LaKI$_4$ (No. 13) | ML-r²SCAN | effective hole mass: 2.54 m0
PaCl$_3$F (No. 194) | ML-r2SCAN+rVV10 | effective hole mass: 43 m0
Sr2LaNbO6 (P-1) | ML-r²SCAN | effective hole mass: 4.7 m0
Rb2TbGaSi4O12 (C2/c) | ML-r²SCAN | effective hole mass: 8.2 m0
Ti$_3$Y$_6$Li$_2$Sr$_3$O$_{19}$ (No. 14) | ML-r²SCAN | effective hole mass: 5.0 m0
Sn$_2$SrCl$_6$ (No. 12) | ML-r2SCAN+rVV10 | effective hole mass: 1.64 m0
MoWHgSe$_4$ (No. 11) | ML-r2SCAN+rVV10 | effective hole mass: 0.88 m0
RbKCa2P2 (C2) | ML-r2SCAN+rVV10 | effective hole mass: 3.3 m0
ErLiCl$_4$ (No. 13) | ML-r2SCAN+rVV10 | effective hole mass: 2.37 m0
BaGaBO$_3$F$_2$ (No. 176) | ML-r²SCAN | effective hole mass: 6.5 m0
SrGd$_2$Se$_4$O$_{16}$ (No. 70) | ML-r²SCAN | effective hole mass: 8.9 m0
KTlO2 (P63/mmc) | ML-r²SCAN | effective hole mass: 2.69 m0
Ga$_4$BaSe$_7$ (No. 31) | ML-r2SCAN+rVV10 | effective hole mass: 1.30 m0
Lu$_4$Ca$_3$O$_9$ (No. 146) | ML-r²SCAN | effective hole mass: 3.3 m0
C10H22Cl4I2Se (P21/c) | ML-r2SCAN+rVV10 | effective hole mass: 6.5 m0
C2H6N10 (P-1) | ML-r2SCAN, averaged at 300 K, over all directions | ⟨m$_h$*⟩: 8.7 m0
Ba$_2$Sb$_2$O$_2$S$_3$ (No. 12) | ML-r2SCAN+rVV10 | effective hole mass: 0.63 m0
PaSr$_2$KSe$_5$ (No. 71) | ML-r2SCAN+rVV10 | effective hole mass: 1.12 m0
La$_2$Si$_2$O$_7$ (No. 6) | ML-r²SCAN | effective hole mass: 5.7 m0
BaMg3O4 (P-62c) | ML-HSE06 with spin-orbit coupling where it matters, averaged at 300 K, over all directions | average hole effective mass (HSE06): 2.11 m0
N$_{21}$H$_{30}$AuF$_6$P (No. 5) | ML-r2SCAN+rVV10 | effective hole mass: 14.9 m0
PdRbCsCl$_4$ (No. 130) | ML-r²SCAN | effective hole mass: 10.6 m0
BiNaO$_2$ (No. 15) | ML-r2SCAN+rVV10 | effective hole mass: 0.73 m0
CaMnTiN3 (C2/c) | ML-r²SCAN | effective hole mass: 1.40 m0